Surrogate-model predictions

* Fm-3m YN(100) on Pnma GeS(100): surrogate r2SCAN+rVV10 work of separation per unit area 0.84 J m-2
* Cmcm BaPdS$_{2}$ (010) grown on Cmce Ba$_{2}$PdF$_{6}$ (111): surrogate r2SCAN+rVV10 work of separation per unit area 0.96 J m-2
* P4$_{2}$/mnm SnO$_{2}$ (100) grown on Fm$\bar{3}$m Li$_{3}$Sb (111): surrogate r2SCAN+rVV10 work of separation per unit area 1.36 J m-2
* Pt(111) on BiOCl(001) (matlockite structure): surrogate r2SCAN+rVV10 (remark: this method failed a lab check: a work of adhesion's change between two substrates) interface separation energy 0.47 J m-2
* P4/nmm HfSiS (001) grown on Pnma SrZrO$_{3}$ (010): surrogate r2SCAN+rVV10 (remark: this method failed a lab check: work of separation) work of separation per unit area 0.79 J m-2
* P2$_{1}$3 PtAl (111) grown on Pmmn Ag$_{3}$Sn (100): surrogate r2SCAN+rVV10 work of separation per unit area 2.39 J m-2
* Pnma Ca$_{2}$Ge (001) grown on Fm$\bar{3}$m RbF (100): surrogate r2SCAN+rVV10 work of separation per unit area 0.61 J m-2
* P6/mmm BaAg$_{5}$ (10$\bar{1}$0) grown on P6$_{3}$/mmc MoSe$_{2}$ (0001): surrogate r2SCAN+rVV10 (remark: this method failed a lab check: work of separation) work of separation per unit area 0.89 J m-2
* Fm$\bar{3}$m Ir (110) grown on Fm$\bar{3}$m TaN (100): surrogate r2SCAN+rVV10 work of separation per unit area 4.28 J m-2
* Fd$\bar{3}$m LaRu$_{2}$ (111) grown on Fm$\bar{3}$m Al (100): surrogate r2SCAN+rVV10 work of separation per unit area 2.8 J m-2
* R$\bar{3}$c Zr$_{3}$O (11$\bar{2}$3) grown on Pnma SnSe (100): surrogate r2SCAN+rVV10 (remark: this method failed a lab check: work of separation) work of separation per unit area 2.24 J m-2
* P4/mmm CuAu (101) grown on P6$_{3}$/mmc Cd (0001): surrogate r2SCAN+rVV10 work of separation per unit area 1.8 J m-2
* P63/mmc NiSb(10-10) on P-43m Cu3TaSe4(100): surrogate r2SCAN+rVV10 (remark: this method failed a lab check: work of separation) work of separation per unit area 0.7 J m-2
* Fm$\bar{3}$m BaTe (100) grown on P4$_{3}$2$_{1}$2 Y$_{2}$Ge$_{2}$O$_{7}$ (001): surrogate r2SCAN+rVV10 work of separation per unit area 0.85 J m-2
* P6/mmm YCu$_{5}$ (10$\bar{1}$0) grown on R$\bar{3}$c ZnCO$_{3}$ (10$\bar{1}$4): surrogate r2SCAN+rVV10 (remark: this method failed a lab check: work of separation) work of separation per unit area 1.39 J m-2
* P4/mmm MnIr(101) on P213 CoSi(111): surrogate r2SCAN+rVV10 work of separation per unit area 3.99 J m-2
* P6/mmm ScB$_{2}$ (0001) grown on Imm2 Cu$_{2}$SnTe$_{3}$ (010): surrogate r2SCAN+rVV10 work of separation per unit area 2.08 J m-2
* I$\bar{4}$2d CaGeN$_{2}$ (100) grown on Fm$\bar{3}$m YN (100): surrogate r2SCAN+rVV10 work of separation per unit area 1.4 J m-2
* ZrO$_{2}$ (101) (tetragonal zirconia type)–Ce (111) interface: surrogate r2SCAN+rVV10 (remark: this method failed a lab check: a work of adhesion's change between two substrates) interface separation energy 1.72 J m-2
* P4/mmm CuAu (110) grown on P2/c GdTaO$_{4}$ (010): surrogate r2SCAN+rVV10 (remark: this method failed a lab check: work of separation) work of separation per unit area 0.82 J m-2
* Fm$\bar{3}$m Ag (100) grown on C2/m NbSb$_{2}$ (20$\bar{1}$): surrogate r2SCAN+rVV10 work of separation per unit area 1.6 J m-2
* P6$_{3}$/mmc Ti (0001) grown on P6/mmm ThNi$_{2}$ (0001): surrogate r2SCAN+rVV10 work of separation per unit area 4.76 J m-2
* P63/mmc Ru(10-10) on Cmmm Nb5B6(010): surrogate r2SCAN+rVV10 work of separation per unit area 5.55 J m-2
* F-43m ZrCoBi(110) on I41/amd ScVO4(100): surrogate r2SCAN+rVV10 work of separation per unit area 1.53 J m-2